# ML estimates for materials that may not exist (not calculations)

At the ML-r2SCAN+rVV10 and PBEsol level, Gd6Cs2N2Te7 (C2/m, No. 12) shows an ionic dielectric constant ε_ion of 8.5.
At the ML-r2SCAN+U and HSE06 level, Na2Li2MgCdCl8 (Cm) shows an ionic dielectric constant ε_ion of 4.27.
At the ML-r2SCAN meta-GGA level, Mg6TaNb3Zn2N12 (C2) shows an ionic dielectric constant ε_ion of 19.0.
At the ML-r2SCAN and r2SCAN+rVV10 level, ZnZrTe3 (Pnma, No. 62) shows an ionic dielectric constant ε_ion of 6.8.
According to ML-r2SCAN meta-GGA, Bi2Ge3O9 (P63/m) has an ionic dielectric constant ε_ion of 7.6.
At the ML-r2SCAN meta-GGA level, AlGaNa2S4 (I-4, No. 82) shows an ionic dielectric constant ε_ion of 3.58.
According to ML-r2SCAN meta-GGA, Li6Ag4Mg5Si5S20 (C2/m) has an ionic dielectric constant ε_ion of 4.9.
According to ML-r2SCAN+U+rVV10 and HSE06, MnNa2H6 (Fm-3m, No. 225) has an ionic dielectric constant ε_ion of 3.43.
According to ML-r2SCAN and HSE06, RuVAlY2Se5O19 (P-1, No. 2) has an ionic dielectric constant ε_ion of 6.8.
According to ML-r2SCAN+rVV10 and HSE06, LaC2BrO6 (C2/c) has an ionic dielectric constant ε_ion of 5.4.
At the ML-r2SCAN and r2SCAN+rVV10 level, AgPt2GaSe2S2 (Cm) shows an ionic dielectric constant ε_ion of 2.59.
At the ML-r2SCAN meta-GGA level, Rh2Mg6OF18 (P-1, No. 2) shows an ionic dielectric constant ε_ion of 3.50.
According to ML-r2SCAN meta-GGA, Ag2Mg4B2TeSe7 (P21, No. 4) has an ionic dielectric constant ε_ion of 2.68.
At the ML-r2SCAN meta-GGA level, PtCd2Ti2SrO9 (P-3m1, No. 164) shows an ionic dielectric constant ε_ion of 52.
According to ML-r2SCAN meta-GGA, Be2Y2Ba2Sb4O7 (R3m, No. 160) has an ionic dielectric constant ε_ion of 9.8.
At the ML-r2SCAN meta-GGA level, Mg3AsN (Pm-3m, No. 221) shows an ionic dielectric constant ε_ion of 18.3.